Estimates for ideal, clean interfaces

rhombohedral Bi₃Se₄(0001) deposited on rhombohedral titanium(III) oxide (0001) by estimated r2SCAN+rVV10 → work of separation (WoS) 1.52 J m⁻²
Ti(0001) on BN(0001) (layered boron nitride structure) by estimated r2SCAN+rVV10 (remark: this method failed its lab check) → interfacial cleavage energy 0.76 J m⁻²
Pmmn Cu3Sn(001) on R-3m SrCN2(11-20) by estimated r2SCAN+rVV10 (remark: this method failed a lab check: work of separation) → work of separation (WoS) 0.69 J m⁻²
δ-Ni₂Si(100) deposited on tetragonal zinc fluoride (101) by estimated r2SCAN+rVV10 (remark: this method failed a lab check: work of separation) → work of separation (WoS) 1.02 J m⁻²
orthorhombic platinum digermanide (010) deposited on titanium disilicide (111) (Fddd) by estimated r2SCAN+rVV10 → work of separation (WoS) 2.09 J m⁻²
Cu(111) on ZnWO4(010) (wolframite structure) by estimated r2SCAN+rVV10 (remark: this method failed a lab check: a work of adhesion's change between two substrates) → interfacial cleavage energy 0.75 J m⁻²
spinel zinc chromite (100) deposited on orthorhombic barium zinc oxysulfide (010) by estimated r2SCAN+rVV10 → work of separation (WoS) 1.13 J m⁻²
Fm-3m HfB12(110) on P6/mmm FeSn(10-10) by estimated r2SCAN+rVV10 → work of separation (WoS) 2.62 J m⁻²